Estimates only: a machine-learned model predicted what each named method would give, and no value below is a calculation or measurement. Some random noise has been added.

For reference, the surrogate HSE06 binding energy for neutral defects (positive = bound) for Ge on Sc's site next to Re on Sc's site in cubic Sc2O3 (Ia-3) is -0.2 eV.
Note that the surrogate HSE06 E_bind (> 0 is attractive) for neutral defects for a Re atom occupying a Si lattice site paired with a Ta atom occupying a Si lattice site (Re_Si–Ta_Si) in hafnon (HfSiO4) is 4.3 eV.
The value we adopt for the surrogate HSE06 Eb (positive = bound) for neutral defects of Sr on Si's site next to interstitial Ag in Si2N2O (Cmc21) is about 6.1 eV.
This section concerns a Tiᵢ-Zn_Cd pair in cubic cadmium telluride, whose E_bind (neutral pair from neutral constituents, positive if bound) in surrogate HSE06 is 0.7 eV.
For a W_B-Pd_i pair in c-boron nitride, the binding energy (neutral defects, positive = bound) expected from surrogate HSE06 is 2.09 eV.
The short answer is that the surrogate HSE06 binding energy for neutral pair from neutral constituents (positive if bound) for the Sc-vacancy pair (Sc_Be–V_Be) in wurtzite BeO is about 7.1 eV.
According to surrogate HSE06, the complex binding energy for neutral pair from neutral constituents (> 0 is attractive) for a vacancy of N next to interstitial Au in wurtzite GaN (P63mc) equals 6.0 eV.
According to surrogate HSE06, the binding energy (positive if they attract) (between neutral defects) for F on N's site next to interstitial B in h-BN (P63/mmc) equals 5.4 eV.
Going by surrogate HSE06, the binding energy (cost of moving the two defects far apart, all species neutral) for a single Hf adatom immediately neighbouring an extra Au atom on the monolayer in single-layer WSe₂ should be about 2.2 eV.
The pair binding energy (energy cost of separating the pair) for neutral defects obtained with surrogate HSE06 for an As-site vacancy paired with Ru incorporated on the B sublattice (V_As–Ru_B) in zinc-blende boron arsenide is 3.24 eV.
Q: What is the surrogate HSE06 binding energy E_b (isolated defects minus complex) for neutral defects for F on C's site next to interstitial W in 4H-SiC (P63mc)? A: 3.75 eV.
What does surrogate HSE06 give for the binding energy of the complex (positive if bound) for neutral defects of F at an interstitial site complexed with Na at an interstitial site (Fᵢ–Naᵢ) in cubic carbon (Fd3̄m)? 5.6 eV.
The table lists the surrogate HSE06 binding energy (positive if they attract) (between neutral defects) for Cu on Be's site next to interstitial Ni in wurtzite BeO (P63mc) as 7.0 eV.
